Surrogate-model predictions

We ran ML-estimated HSE06 on W on the B sublattice with As occupying one N site as its nearest neighbour in c-BN (remark: shallow levels aren't counted) and found that its ε(0/-1) − E_V is 4.87 eV.